# Learned estimates of DFT results for materials that may not exist

| formula | symmetry | case | functional | energy of formation [eV] |
|---|---|---|---|---|
| tetragonal Ta2WO3 | P4/mmm | neutral vacant tungsten site (Va_W), W-rich conditions | ML-r2SCAN | 0.90 |
| Ba2CaMoO6 | P21/c | neutral O vacancy, O-rich | ML-r2SCAN | 4.84 |
| monoclinic Pd4Tl3 | C2/c | neutral vacant palladium site (Va_Pd), Pd-rich conditions | ML-r2SCAN | 0.38 |
| orthorhombic C8H6O5Zn | Pca21 | neutral vacant oxygen site (Va_O), O-rich conditions | ML-r2SCAN | 3.80 |
| LaMnGe2 | P21/m | neutral Mn vacancy, Mn-rich | ML-r2SCAN | 0.57 |
| orthorhombic InTeSe | Pnma | neutral vacant selenium site (Va_Se), Se-rich conditions | ML-r²SCAN+rVV10 | 1.60 |
| trigonal SrGe4O9 | P321 | neutral vacant strontium site (Va_Sr), Sr-rich conditions | ML-r2SCAN | 11.86 |
| orthorhombic Ga2Si2O7 | Fdd2 | neutral vacant oxygen site (Va_O), O-rich conditions | ML-r2SCAN | 4.76 |
| rhombohedral CuSnAsSe | R3m | neutral vacant copper site (Va_Cu), Cu-rich conditions | ML-r2SCAN | 0.40 |
| orthorhombic Y2NiSi3 | Fmmm | neutral vacant yttrium site (Va_Y), Y-rich conditions | ML-r2SCAN | 4.69 |
| monoclinic La2CrO6 | C2/c | neutral vacant oxygen site (Va_O), O-rich conditions | ML-r²SCAN+U | 2.64 |
| orthorhombic Pd3GeSe | Pmc21 | neutral vacant palladium site (Va_Pd), Pd-rich conditions | ML-r2SCAN | 0.74 |
| rhombohedral NaGd4Tl3Te8 | R-3m | neutral vacant tellurium site (Va_Te), Te-rich conditions | ML-r2SCAN | 3.71 |
| Cd4SeS3 | P-43m | neutral Se vacancy, Se-rich | ML-r2SCAN | 3.01 |
| orthorhombic Sc3Ag2Sn | Cmmm | neutral vacant tin site (Va_Sn), Sn-rich conditions | ML-r²SCAN+rVV10 | 2.87 |
| NiAl2 | Pmm2 | neutral Ni vacancy, Ni-rich | ML-r2SCAN | 1.83 |
| monoclinic NaV4S8 | Cm | neutral vacant sulfur site (Va_S), S-rich conditions | ML-r2SCAN | 1.26 |
| cubic Y2Pd6P | Fm-3m | neutral vacant palladium site (Va_Pd), Pd-rich conditions | ML-r2SCAN | 0.92 |
| orthorhombic NbPdPt | Pmmn | neutral vacant palladium site (Va_Pd), Pd-rich conditions | ML-r2SCAN | 2.15 |
| orthorhombic Zn3SiO | Imma | neutral vacant zinc site (Va_Zn), Zn-rich conditions | ML-r2SCAN | 0.24 |
| orthorhombic SbBiSe3 | Pnma | neutral vacant selenium site (Va_Se), Se-rich conditions | ML-r²SCAN+rVV10 | 1.73 |
| orthorhombic Ca2ZrS4 | Pbam | neutral vacant zirconium site (Va_Zr), Zr-rich conditions | ML-r2SCAN | 9.08 |
| monoclinic BaSrMo2W2O14 | P21/m | neutral vacant molybdenum site (Va_Mo), Mo-rich conditions | ML-r2SCAN | 11.47 |
| tetragonal TiBi | P4/nmm | neutral vacant bismuth site (Va_Bi), Bi-rich conditions | ML-r2SCAN | 1.70 |